Estimated by a model fitted to DFT

tetragonal MgAs₄ (101) deposited on hexagonal ZnO (10-10) was studied in ML-estimated r²SCAN+rVV10, where its work of separation (WoS) equals 1.21 J/m^2. tetragonal Zr₃Te (110) deposited on orthorhombic Cr₃C₂ (001) was studied in ML-estimated r²SCAN+rVV10, where its work of separation (WoS) equals 4.28 J/m^2. Within ML-estimated r²SCAN+rVV10, P42/nmc HfO2(101) on I4/mmm La2O2Te(101) is found to have a work of separation (WoS) of 0.76 J/m^2. Within ML-estimated r²SCAN+rVV10, cubic HfRu (111) deposited on tetragonal Mo₂B (001) is found to have a work of separation (WoS) of 4.92 J/m^2. Within ML-estimated r²SCAN+rVV10, Fm-3m VH2(110) on I4/m Hf5Te4(100) is found to have a work of separation (WoS) of 1.02 J/m^2. Within ML-estimated r²SCAN+rVV10, cubic V₃Sb (111) deposited on trigonal MgCl₂ (0001) (remark: this method failed a lab check: work of separation) is found to have a work of separation (WoS) of 0.45 J/m^2. Fm-3m Au(110) on P-3m1 Ni2In3(01-11) was studied in ML-estimated r²SCAN+rVV10, where its work of separation (WoS) equals 2.25 J/m^2. Within ML-estimated r²SCAN+rVV10, tetragonal Sn (100) deposited on cubic IrAs₃ (110) (remark: this method failed a lab check: work of separation) is found to have a work of separation (WoS) of 1.63 J/m^2. Within ML-estimated r²SCAN+rVV10, cubic NbIr₃ (100) deposited on hexagonal HfB₂ (11-20) is found to have a work of separation (WoS) of 5.11 J/m^2. I41/amd Mo2N(001) on P4/nmm SrTiN2(001) was studied in ML-estimated r²SCAN+rVV10 (remark: this method failed a lab check: work of separation), where its work of separation (WoS) equals 1.23 J/m^2. Within ML-estimated r²SCAN+rVV10, tetragonal In (110) deposited on monoclinic Ga₂O₃ (100) (remark: this method failed a lab check: work of separation) is found to have a work of separation (WoS) of 0.45 J/m^2. Within ML-estimated r²SCAN+rVV10, cubic TbMg (111) deposited on tetragonal Nb₄O₅ (100) is found to have a work of separation (WoS) of 3.21 J/m^2. Within ML-estimated r²SCAN+rVV10, rhombohedral YI₃ (0001) deposited on cubic C (111) is found to have a work of separation (WoS) of 0.5 J/m^2. Fm-3m Pb(100) on Pca21 HfO2(100) was studied in ML-estimated r²SCAN+rVV10 (remark: this method failed a lab check: work of separation), where its work of separation (WoS) equals 0.47 J/m^2. Within ML-estimated r²SCAN+rVV10, cubic NdZn (110) deposited on orthorhombic BiVO₄ (010) (remark: this method failed a lab check: work of separation) is found to have a work of separation (WoS) of 1.99 J/m^2. Within ML-estimated r²SCAN+rVV10, hexagonal Ti₃Al (20-21) deposited on cubic CuI (110) (remark: this method failed a lab check: work of separation) is found to have a work of separation (WoS) of 1.75 J/m^2.